TlLuSe2(0001) slab in R-3m, #166 / ML-r2SCAN+rVV10 / surface energy 0.3 J/m²
Ga7As3O18 in I-4 / ML-r2SCAN / bulk modulus 115 GPa
SrSiSe5 in P-31m, #162 / ML-r2SCAN+rVV10 / mean electron mass 0.5 electron masses
Al0.25Ga0.75As0.375P0.625–Si1−xGex (x = 0.875) heterointerface, coherently strained to (001)-oriented Al0.75Ga0.25As / ML-HSE06+SOC (remark: this method failed a lab check) / hole barrier from the first layer into the second -0.8 eV
Gd2YZr6N9 in R3m, #160 / ML-r2SCAN / bulk modulus 226 GPa
β-(AlxGa1−x)2O3 (x = 0.25)–β-Al0.25In0.25Ga1.5O3 heterointerface, coherently strained to (001)-oriented β-Al0.75In0.5Ga0.75O3 / an ML model of a dielectric-dependent hybrid+SOC (remark: this method failed a lab check) / hole barrier from the first layer into the second 0.1 eV
NaCd2GaTe4 in I-42m / ML-HSE06 / estimated band gap 1.8 eV
Al solute in Ta at 450 K / ML-r2SCAN / free energy of segregation to grain boundaries -0.6 eV
hexagonal La10Si8O3(10-10)/cubic SiC2N4(111) contact / ML-r2SCAN+rVV10 with HSE06 band edges (remark: this method failed a lab check) / electron barrier 2.0 eV
Hf2TiPdN in P4/mmm, #123 / ML-r2SCAN / estimated band gap 0.0 eV
PO2 in C2/m, neutral P vacancy, P-rich / ML-r2SCAN+U / defect formation energy 6.2 eV
Zn4H2SeBr4 in I-4, #82 / ML-HSE06 / estimated band gap 4.2 eV
Ba3Co4Si12 in Cmce, #64, neutral Si vacancy, Si-rich conditions / ML-r2SCAN / defect formation energy 0.9 eV
ZrMo4C5(10-14) slab in R-3m, #166 / ML-r2SCAN / work function 4.1 eV
NbOI3 in C2/m, #12 / ML-HSE06 / estimated band gap 1.5 eV
LiBaBiS3 in Pnma, #62, calculated at 300 K / ML-r2SCAN / isotopically pure lattice thermal conductivity 1.3 W/(m K)
LuHgO2Cl(3 1 -1) slab in P21/m, #11 / ML-r2SCAN+D4 / surface energy 0.6 J/m²
YVB4 in Pbam, #55 / ML-PBEsol / resistivity at 300 K 41 μΩ cm
glassy lanthanum silicon yttrium titanium oxynitride (Si/(La+Si+Y+Ti) = 0.21, Y/(La+Si+Y+Ti) = 0.14, Ti/(La+Si+Y+Ti) = 0.07, N/(N+O) = 0.31) / an ML model of a learned potential / density 5.4 g/cm³
orthorhombic Si2N2O(110)/cubic SrTiO3(110) interface, coincidence cell 2 / ML-r2SCAN+rVV10 with HSE06 band edges / valence offset (film less substrate) 0.9 eV
orthorhombic FeP2(001)/monoclinic BiVO4(010) interface / ML-r2SCAN+rVV10 with HSE06 band edges / valence offset (film less substrate) 1.8 eV
HfSn2GeO8 in I-42m, temperature: 300 / ML-r2SCAN / mean lattice thermal conductivity with one isotope of each element at 300 K by the Boltzmann equation in r2SCAN 14 W/(m K)
trigonal BaMg2P2(10-11)/hexagonal ZnO(10-10) interface / ML-r2SCAN+rVV10 with HSE06 band edges / valence offset (film less substrate) 1.9 eV
In4Ge7PbO22 in I4cm / ML-r2SCAN / estimated band gap 1.5 eV